These calculated values have been blurred a little, so none is exact.

Approximate HSE06 + spin-orbit coupling puts the conduction band offset of In0.9375Al0.0625As0.75Sb0.25 with respect to GaSb for the interface of GaSb with In0.9375Al0.0625As0.75Sb0.25, pseudomorphic on AlSb(001) at -0.69 eV.
Turning to the interface of In0.625Al0.25Ga0.125P with AlAs, pseudomorphic on GaAs(001), the approximate HSE06 + spin-orbit coupling conduction band offset of AlAs with respect to In0.625Al0.25Ga0.125P amounts to -0.2 eV.
In the approximate HSE06 + spin-orbit coupling description of GaP0.375Sb0.625/In0.8125Al0.1875As0.3125P0.6875 on InP(001), the conduction band offset of In0.8125Al0.1875As0.3125P0.6875 with respect to GaP0.375Sb0.625 is about -0.1 eV.
Method: approximate HSE06 + spin-orbit coupling; property: conduction band offset of In0.375Al0.625As0.5P0.5 with respect to AlAs0.5625P0.4375; structure: AlAs0.5625P0.4375/In0.375Al0.625As0.5P0.5 on AlAs0.5625P0.4375(001); value: 0.2 eV.
The predicted conduction band offset of β-Al1.5In0.5O3 with respect to β-Al0.5Ga1.5O3 for the interface of β-Ga1.5Al0.5O3 with β-In0.5Al1.5O3, pseudomorphic on β-Ga2O3(001), using approximate dielectric-dependent hybrid + spin-orbit coupling, is 0.2 eV.
